Output of a DFT surrogate (not first-principles results)

compound & symmetry & case & functional & remark & result \\
\hline
Zr5Ir6In & Immm & (010) surface & ML-r2SCAN & - & E_surf 1.78 J m⁻² \\
In5S8 & C2/m & - & ML-r2SCAN & - & G 15.5 GPa \\
Mg3SrO4 & P-3m1 & - & ML-r²SCAN+U & - & bulk modulus K 121 GPa \\
Sr5Zn9Te6O28 & P-1 & Zn vacancy, in the growth that favours it most & ML-r²SCAN with HSE06 band edges & further charges may be stable & defect formation energy E^f for a mid-gap Fermi level 1.69 eV \\
WC deposited on Si (100), with H segregated at the interface & - & - & ML-r²SCAN with HSE06 band edges & this method failed a lab check & Schottky barrier Φn 0.47 eV \\
CaGeMg3N4 & P2_1/m, No. 11 & - & ML-r²SCANh & - & static dielectric constant 14.1 \\
amorphous Sn23Te77 & - & - & ML-r²SCAN+rVV10 & a learned potential made the glass & dens. 5.95 g/cm3 \\
PdSn2 & C2/m, No. 12 & (001) face & ML-r2SCAN & - & E_vac − EF 4.36 eV \\
Hg0.5625Mg0.4375S0.5625Te0.4375/Hg0.5Zn0.5S0.9375Se0.0625 on Ge(110) & - & - & ML-HSE06 + SOC & this method failed a lab check & conduction band step from Hg0.5625Mg0.4375S0.5625Te0.4375 to Hg0.5Zn0.5S0.9375Se0.0625 -0.25 eV \\
La5N6Tl2 & C2/m, No. 12 & neutral missing La atom (V_La), La-rich & ML-r2SCAN & - & defect formation enthalpy ΔHf 5.94 eV \\
crystalline Ir3MoC4/ZrO2 gate stack, with 2 O/nm² at the interface & - & - & ML-r2SCAN & a learned potential made the glass; this method failed a lab check & EWF 4.61 eV \\
a-SiO2-B2O3-TiO2-Al2O3 (molar ratio 61.5:10.7:20.1:7.7) & - & - & ML-r²SCAN+rVV10 & a learned potential made the glass & formation energy -2.96 eV per atom \\
SrAgP & P63/mmc & S on P's site, in the growth that favours it most & ML-r²SCAN with HSE06 band edges & further charges may be stable & defect formation energy E^f for a mid-gap Fermi level 1.89 eV \\
HgLa4Mg2S12Y2 & Fd-3m, No. 227 & - & ML-r2SCAN & - & mh* 1.63 m0 \\
Hf5Te4 (110) [I4/m]/MgGeO3 (110) [C2/c] junction & - & - & ML-r²SCAN+rVV10 & this method failed a lab check & work of interfacial separation 0.85 J m⁻² \\
amorphous As14Si8Te78 & - & - & ML-r²SCAN+D3 & a learned potential made the glass & formation energy 0.10 eV per atom \\